Machine-learning estimates, not calculations

estimated HSE06 hybrid DFT run on rutile tin(IV) oxide, C_i-I_O pair finished: pairing energy (I_O⁺ + C_i⁰ → (I_O–C_i)⁺, energy released on pairing) = 0.28 eV
surrogate HSE06 hybrid DFT run on monoclinic zirconium(IV) oxide, W_Zr-Si_Zr pair finished: pairing energy (Si_Zr⁰ + W_Zr⁰ → (Si_Zr–W_Zr)⁰, energy released on pairing) = 0.13 eV
ML-HSE06 hybrid DFT run on monoclinic hafnium zirconate [Pc], Vac_O-Zn_Zr pair, ordered arrangement of the alloy atoms finished: pairing energy (Zn_Zr²⁻ + Vac_O²⁺ → (Zn_Zr–Vac_O)⁰, energy released on pairing) = 1.74 eV
ML-estimated HSE06 hybrid DFT run on beta-gallium sesquioxide, Si_Ga-C_Ga pair (remark: shallow levels aren't counted) finished: (3+/2+) thermodynamic transition level below the conduction band edge = 4.01 eV